{"compound": "Ba0.5Pb0.5Zr0.25Ti0.75O3/Ca0.5Pb0.5SnO3 on BaTiO3(001)", "method": "an ML model of a dielectric-dependent hybrid + SOC", "remark": "this method failed a lab check", "hole barrier from Ba0.5Pb0.5Zr0.25Ti0.75O3 into Ca0.5Pb0.5SnO3 [eV]": -0.03}
{"compound": "β-(Al0.75Ga0.25)2O3/β-Ga2O3 heterojunction, strained to β-Al0.75In0.25GaO3 (010)", "method": "an ML model of a dielectric-dependent hybrid + SOC", "remark": "this method failed a lab check", "hole barrier from β-Al1.5Ga0.5O3 into β-Ga2O3 [eV]": -0.14}